Q: What does ML-r2SCAN meta-GGA give for a FeB4 contact to InGaAs2(110)?
A: The specific interfacial energy is 1.76 J m-2.

Q: What does ML-r2SCAN meta-GGA give for Mo3Os on Ge(111)?
A: The specific interfacial energy is 1.11 J m-2.

Task: estimate the ML-r2SCAN meta-GGA result for ZrIr2 on Si(110), with segregated Ga.
Answer: specific interfacial energy 0.00 J m-2

Task: estimate the ML-r2SCAN meta-GGA result for a MgIr2 contact to O-terminated diamond(001).
Answer: specific interfacial energy -1.82 J m-2